Neural-network predictions for materials that may not exist (not calculations):

We ran ML-r²SCAN+rVV10 on SrAuSbTe3 (P2_1/m, #11) and found that its mean sound speed is 1.73 km/s. When BaZnInIr2 (I4/mmm, #139) is calculated with ML-r2SCAN, the lowest plasmon is 11.3 eV.